Crystal & Method & Remark & Work of separation (WoS) [J m⁻²] \\
\hline
XeF$_4$(10$\bar{2}$)/SrS(100) interface & ML-r2SCAN+rVV10 & this method failed a lab check & 1.43 \\